According to ML-r2SCAN, a neutral K vacancy in K2Ir3Al (space group R-3m) (K-rich) has a ΔE<sub>f</sub> of 0.75 eV.

At the ML-r2SCAN+rVV10 level, B<sub>0.53</sub>Si<sub>0.47</sub>O<sub>0.55</sub>N<sub>0.79</sub> glass (remark: a learned potential made the glass) shows a density ρ of 2.36 g/cm3.

According to ML-HSE06, the (011) surface of InGaCu2P8 (space group F222) (from the bulk band edges) has a valence band maximum below the vacuum level of 5.39 eV.

According to ML-r2SCAN, the crystalline Pd/a-Al<sub>2</sub>O<sub>3</sub> interface, interfacial oxygen 4.5 nm⁻² (remark: a learned potential made the glass) has a rigid work of separation of 1.53 J m-2.